Estimated by a model fitted to DFT

At the surrogate r2SCAN+rVV10 level, P-6m2 NbN(10-10) on Pnma YCuS2(100) (remark: this method failed a lab check: work of separation) shows a work of separation of 0.3 J/m².
According to surrogate r2SCAN+rVV10, a film of hafnium diboride (10-11) on niobium disilicide (0001) has a work of separation of 3.6 J/m².